Estimates for ideal, clean interfaces

Q: What does estimated r2SCAN+rVV10 give for Nb(110) (Im-3m) on ThRh3(110) (Pm-3m)?
A: The ideal work of separation (W_sep) is 4.97 J/m².

Task: estimate the estimated r2SCAN+rVV10 result for Ag(100) (Fm-3m) on GeO2(01-11) (P3121) (remark: this method failed a lab check: work of separation).
Answer: ideal work of separation (W_sep) 1.76 J/m²

Q: What does estimated r2SCAN+rVV10 give for P6/mmm TaB2(10-11) on Pm-3m AuZn(100)?
A: The ideal work of separation (W_sep) is 2.47 J/m².

Task: estimate the estimated r2SCAN+rVV10 result for Mg(0001) (P63/mmc) on ThRh3(100) (Pm-3m).
Answer: ideal work of separation (W_sep) 4.05 J/m²

Q: What does estimated r2SCAN+rVV10 give for BaS3(001) (P-421m) on CaSe(100) (Fm-3m)?
A: The ideal work of separation (W_sep) is 0.29 J/m².

Q: What does estimated r2SCAN+rVV10 give for Fm-3m Pt(111) on P4/nmm LaCuOS(001) (remark: this method failed a lab check: work of separation)?
A: The ideal work of separation (W_sep) is 1.95 J/m².

Q: What does estimated r2SCAN+rVV10 give for MnAl(001) (P4/mmm) on BiTi8O7(010) (Cmmm)?
A: The ideal work of separation (W_sep) is 2.42 J/m².

Q: What does estimated r2SCAN+rVV10 give for LuPd(100) (Pm-3m) on Nb3S4(11-20) (P63/m)?
A: The ideal work of separation (W_sep) is 2.32 J/m².

Task: estimate the estimated r2SCAN+rVV10 result for Mo2N(101) (I41/amd) on Ir(110) (Fm-3m).
Answer: ideal work of separation (W_sep) 5.99 J/m²

Task: estimate the estimated r2SCAN+rVV10 result for Mg(0001)/PtCoO2(01−12) (remark: this method has passed no lab check, and failed one on pairs that react).
Answer: separation work 2.65 J/m²

Task: estimate the estimated r2SCAN+rVV10 result for CuInO2(01-12) (R-3m) on Ag2SO4(001) (Fddd).
Answer: ideal work of separation (W_sep) 0.91 J/m²

Q: What does estimated r2SCAN+rVV10 give for P63mc InN(11-20) on Pmc21 AlInN2(010) [wurtzite (10-10)]?
A: The ideal work of separation (W_sep) is 1.6 J/m².

Task: estimate the estimated r2SCAN+rVV10 result for AuSn4(001) (Ccce) on Tl(10-11) (P63/mmc).
Answer: ideal work of separation (W_sep) 0.92 J/m²

Task: estimate the estimated r2SCAN+rVV10 result for Fm-3m ThP(100) on P-6m2 NbN(10-10).
Answer: ideal work of separation (W_sep) 1.88 J/m²

Q: What does estimated r2SCAN+rVV10 give for Bi(0001)/V-terminated SrVO3(001) (remark: this method has passed no lab check, and failed one on pairs that react)?
A: The separation work is 0.57 J/m².

Q: What does estimated r2SCAN+rVV10 give for Zr3Si(100) (P42/n) on Cu3Au(110) (Pm-3m)?
A: The ideal work of separation (W_sep) is 3.59 J/m².

Task: estimate the estimated r2SCAN+rVV10 result for CaGeN2(001) (I-42d) on NaInS2(10-14) (R-3m).
Answer: ideal work of separation (W_sep) 1.12 J/m²

Task: estimate the estimated r2SCAN+rVV10 result for Ca(111)/VSi2(0001) (remark: this method has passed no lab check, and failed one on pairs that react).
Answer: separation work 1.92 J/m²

Task: estimate the estimated r2SCAN+rVV10 result for V5Si3(101) (I4/mcm) on TbHg(111) (Pm-3m).
Answer: ideal work of separation (W_sep) 3.18 J/m²

Task: estimate the estimated r2SCAN+rVV10 result for Ru(10-11) (P63/mmc) on Ta(110) (Im-3m).
Answer: ideal work of separation (W_sep) 6.04 J/m²

Q: What does estimated r2SCAN+rVV10 give for Ta2C(0001) (P-3m1) on LaBr3(11-20) (P63/m) (remark: this method failed a lab check: work of separation)?
A: The ideal work of separation (W_sep) is 0.7 J/m².

Task: estimate the estimated r2SCAN+rVV10 result for TiRu(110) (Pm-3m) on Ca3SnO(110) (Pm-3m) (remark: this method failed a lab check: work of separation).
Answer: ideal work of separation (W_sep) 1.63 J/m²

Task: estimate the estimated r2SCAN+rVV10 result for P63/mmc Be(10-11) on Pm-3m HoHg(111).
Answer: ideal work of separation (W_sep) 2.35 J/m²

Task: estimate the estimated r2SCAN+rVV10 result for Hf2Si(001) (I4/mcm) on ThSe(100) (Fm-3m).
Answer: ideal work of separation (W_sep) 2.16 J/m²

Q: What does estimated r2SCAN+rVV10 give for NiS(10-11) (R3m) on Ag(111) (Fm-3m)?
A: The ideal work of separation (W_sep) is 1.29 J/m².

Task: estimate the estimated r2SCAN+rVV10 result for RbSmS2(0001) (R-3m) on ZrO2(111) (Fm-3m).
Answer: ideal work of separation (W_sep) 0.18 J/m²

Q: What does estimated r2SCAN+rVV10 give for P21/c LaTaO4(100) on P63mc ZnO(11-20)?
A: The ideal work of separation (W_sep) is 1.05 J/m².

Q: What does estimated r2SCAN+rVV10 give for LaRu2(111) (Fd-3m) on Mo5Si3(101) (I4/mcm)?
A: The ideal work of separation (W_sep) is 3.38 J/m².

Q: What does estimated r2SCAN+rVV10 give for Ni(001)/V-terminated SrVO3(001) (remark: this method has passed no lab check, and failed one on pairs that react)?
A: The separation work is 2.25 J/m².

Task: estimate the estimated r2SCAN+rVV10 result for V2B3(111) (Cmcm) on ScSi(001) (Cmcm).
Answer: ideal work of separation (W_sep) 2.61 J/m²

Task: estimate the estimated r2SCAN+rVV10 result for HoHg(111) (Pm-3m) on Zr3Al3C5(0001) (P63/mmc).
Answer: ideal work of separation (W_sep) 2.32 J/m²

Task: estimate the estimated r2SCAN+rVV10 result for K(110) on Hf-ended SrHfO3(010) (orthorhombic perovskite structure) (remark: this method failed a lab check: a work of adhesion's change between two substrates).
Answer: separation work 0.7 J/m²